Provenance: each value below was estimated by a machine-learned model emulating the named method, and none was calculated or measured. Some random noise has been added.

Surrogate HSE predicts the binding energy of the complex (isolated defects minus complex) for neutral pair from neutral constituents for a Li interstitial neighboring a Nb interstitial (Liᵢ–Nbᵢ) in MgO to be about 1.2 eV.
Here the segregation energy (energy change on moving the dopant from inside the semiconductor to its most stable interface site) for one sulfur atom in an interstitial position in the interfacial region of Mg<sub>2</sub>La/Si(111) (remark: an idealized interface) is given by surrogate r²SCAN as -3.0 eV.
Estimated binding energy (positive if they attract) (between neutral defects) for a defect pair of a substitutional chlorine dopant and sodium at an interstitial site in diamond cubic silicon (#227) (surrogate HSE): 1.45 eV.
Method: surrogate r2SCAN+rVV10; property: work of separation (relaxed separated slabs minus the joined interface, per unit area, with the impurity on its preferred side); structure: Cr(110) on Ni<sub>2</sub>Si(100) with 0.56 ML of chlorine trapped beneath the film (remark: this method has passed no lab check, and failed one on pairs that react); value: about 0.81 J/m^2.
For the Sb-C pair (Sb_{Se}–C_{Se}) in zinc-blende ZnSe, we find the surrogate HSE association energy for neutral defects (positive means attraction) to be 0.3 eV.
We consider a Na_Ge-Ag_Si pair in zincblende SiGe (F-43m, cubic, chemically ordered alloy), for which the surrogate HSE binding energy of the complex (energy released on pairing) for neutral defects is 1.9 eV.
With the surrogate r²SCAN functional, the energy of segregation (dopant at the optimal interface site minus dopant in the semiconductor) for one chromium atom in an interstitial position at the interface of a-Ta<sub>0.7</sub>La<sub>0.3</sub>O<sub>2.2</sub> on Si(001) (remark: an idealized interface; a learned potential made the glass) works out to 0.45 eV.
The surrogate r2SCAN+rVV10 value of the relaxed work of separation for the Tl(0001)/rock salt-type TaN(110) stack with 7.3 atoms of nitrogen per square nanometre between the layers (remark: this method has passed no lab check, and failed one on pairs that react) is 0.8 J/m^2.
Estimated E_b for neutral defects (> 0 is attractive) for Ca on B's site next to interstitial N in cubic BAs (F-43m) (surrogate HSE): 1.5 eV.
Evaluating the binding energy (positive if they attract) (between neutral defects) for the Be-Ta pair (Be_Al–Ta_Al) in wurtzite aluminum nitride with surrogate HSE gives 5.0 eV.
If you need the pair binding energy (neutral defects, positive = bound) for an oxygen–oxygen defect pair (O_i–O_i) in zirconium(IV) silicate (I41/amd), surrogate HSE gives 0.2 eV.
[surrogate HSE] The E_b (neutral defects, positive = bound) for a Ge–Cl defect pair (GeSi–ClSi) in diamond cubic silicon (Fd3̄m) is 0.51 eV.
Surrogate HSE predicts the Eb for neutral pair from neutral constituents (isolated defects minus complex) for As at the O position paired with Si at the O position (AsO–SiO) in hexagonal lanthanum(III) oxide to be 0.24 eV.
In the case of a vacancy of Ce next to a vacancy of O in ceria (CeO2) (Fm-3m), the Eb (neutral defects, > 0 is attractive) from surrogate HSE is about 3.5 eV.
